V5Zn2GaCuSe12 (space group I4/mmm)
functional: ML-GW (G0W0 from HSE06)
estimated E_gap: 0.65 eV

Sr3Al2As4 (space group C2/c), gallium on the aluminum site
functional: ML-hybrid DFT (HSE06)
remark: further charges may be stable
(0/-) CTL above the VBM: 1.72 eV

Ru5Bi3O11 (space group Amm2)
functional: ML-r2SCAN+rVV10
formation energy from the elements: -1.12 eV per atom

KNaPrNbO5 (space group P4/nmm)
functional: ML-hybrid DFT (HSE06)
clamped-ion dielectric permittivity ε(∞): 3.20

amorphous In19Se49Te32
functional: ML-r2SCAN+rVV10
remark: a learned potential made the glass
volumetric mass density: 5.41 g/cm³

amorphous GeTeSe (atomic ratio Ge:Te:Se = 24:55:21)
functional: ML-r2SCAN+rVV10
remark: a learned potential made the glass
ΔE_form: 0.00 eV per atom

interface between Sn3Fe and amorphous hafnium oxide
functional: ML-DFT (r2SCAN)
remark: a learned potential made the glass
unrelaxed interfacial separation energy per unit area: 0.41 J/m2

Ca5Al2Sn5(31-2) (space group C2/m)
functional: ML-DFT (r2SCAN)
workfunction: 3.65 eV